{"compound": "SrMg3(CO3)4", "space_group": "R32, #155", "system": "F_O", "method": "ML-HSE", "remark": "further charges may be stable", "(0/1−) charge transition level above the VBM [eV]": 4.21}
{"compound": "CuMnGaS3", "space_group": "I-42d, #122", "system": "F_S", "method": "ML-r2SCAN with HSE06 band edges", "remark": "further charges may be stable", "(0/1−) charge transition level above the VBM [eV]": 1.62}
{"compound": "Ba3ZrF10", "space_group": "Cmcm, #63", "system": "V_F", "method": "ML-DD-RSH-CAM", "remark": "further charges may be stable", "(0/1−) charge transition level above the VBM [eV]": 9.34}
{"compound": "Zn2TeSe", "space_group": "Cm", "system": "Li on Zn's site", "method": "ML-HSE", "remark": "further charges may be stable", "(0/1−) charge transition level above the VBM [eV]": 0.03}